Compound, Space group, System, Method, Remark, Result
"Si₀.₆₅₆₂₅Ge₀.₃₁₂₅Sn₀.₀₃₁₂₅/Si₀.₉₆₈₇₅Sn₀.₀₃₁₂₅ heterostructure, coherently strained to (001)-oriented Si₀.₆₂₅Ge₀.₃₇₅", -, -, ML-HSE06 + spin-orbit coupling, this method failed a lab check, electron barrier from Si₀.₆₅₆₂₅Ge₀.₃₁₂₅Sn₀.₀₃₁₂₅ into Si₀.₉₆₈₇₅Sn₀.₀₃₁₂₅ -0.2 eV
MgGa₂, P6/mmm, -, ML-r2SCAN meta-GGA, -, plasma frequency 9.4 eV
"GaAs₀.₃₇₅Sb₀.₆₂₅/Hg₀.₁₈₇₅Zn₀.₅₆₂₅Cd₀.₁₂₅Mg₀.₁₂₅Se heterostructure, coherently strained to (001)-oriented Zn₀.₆₂₅Cd₀.₃₇₅Se", -, -, ML-HSE06 + spin-orbit coupling, this method failed a lab check, electron barrier from GaAs₀.₃₇₅Sb₀.₆₂₅ into Hg₀.₁₈₇₅Zn₀.₅₆₂₅Cd₀.₁₂₅Mg₀.₁₂₅Se -0.4 eV
Co4Cr3Pd, Pmmm, -, ML-r2SCAN meta-GGA, -, plasma frequency 3.4 eV
"a-SiMgTaON (25 at.% Si, 12.3 at.% Mg, 2.4 at.% Ta, 44 at.% O and 16.3 at.% N)", -, -, ML-r2SCAN meta-GGA, a learned potential made the glass, ΔEf -2.4 eV/atom
LaY₃Be₂B₄C₉, Pmm2, (132) facet, ML-r2SCAN meta-GGA, -, work function Φ 3.1 eV
amorphous Ge32Se59Te9, -, -, ML-r²SCAN+rVV10, a learned potential made the glass, mass density ρm 4.3 g/cc
CoPo₄S₈, C2/m, -, "ML-r²SCAN, quasi-harmonic to first order", -, mean linear thermal expansion coefficient at room temperature from r2SCAN 16 10⁻⁶/K